BaMg2O4 (201) (Pbam, no. 55), from the bulk band edges
functional: ML-r²SCAN+U
ionization energy: 4.25 eV

aluminum selenide (100) (I41md, no. 109), from the bulk band edges
functional: ML-HSE06
ionization energy: 6.33 eV

Sr7Cu16ZnO24 (Pmm2), (100) surface, from the bulk band edges
functional: ML-r²SCAN+U
ionization energy: 4.33 eV

TiCa2Te4 (10-1) (P21/m, no. 11), from the bulk band edges
functional: ML-HSE06
ionization energy: 4.76 eV